Machine-learning estimates, not calculations

Compound, Space group, Case, Theory, Result
monoclinic HfO2, P21/c, complex of substitutional magnesium on the hafnium sublattice and a potassium atom at an interstitial site, surrogate HSE06, binding energy (positive if they attract) (between neutral defects) 4.9 eV
"Hf0.5Zr0.5O2 in hafnia's polar orthorhombic form, with Hf and Zr in alternate (001) planes", -, P on Zr's site next to interstitial O, ML-HSE06, reaction energy gain for P_Zr(-1) + O_i(-2) → P_Zr–O_i(-3) 0.66 eV
4H-SiC, -, nearest-neighbour configuration of In at a site normally held by Si and Pd at a site normally held by Si, surrogate HSE06, defect-pair binding energy for In_Si(0) + Pd_Si(0) → In_Si–Pd_Si(0) 0.45 eV
α-quartz SiO2, -, Be_Si-P_O complex, ML-HSE06, Fermi-level-dependent binding energy at the valence band's top 7.42 eV
α-Al2O3, R-3c, Mn on Al's site next to Sn on Al's site, ML-estimated HSE06, binding energy (attraction positive) for Mn_Al(+2) + Sn_Al(+1) → Mn_Al–Sn_Al(+3) -0.79 eV